ML estimates for known or invented materials:

1. WCa2SeO8 [P2/c]: ML-r²SCAN ε∞ (r2SCAN) 3.7
2. ordered Cd0.25Hg0.75Te [C2/m]: ML-r²SCAN electronic part of the relative permittivity (εel) 12
3. Sr3Ti2SiY6O18 [P-1]: ML-r²SCAN ε∞ (r2SCAN) 3.9
4. Sr2ZrO4 [I4/mmm]: ML-r2SCAN0 electronic part of the relative permittivity (εel) 3.5
5. B2PdSe2S3 [Pbcn]: ML-HSE electronic part of the relative permittivity (εel) 8
6. Hg6Nb2N4O21 [P2_1/c]: ML-HSE electronic part of the relative permittivity (εel) 3.7
7. Mg3CoO5 [I4/mcm]: ML-HSE electronic part of the relative permittivity (εel) 4.4
8. Na4Ag2SbP [Amm2]: ML-r²SCAN electronic part of the relative permittivity (εel) 9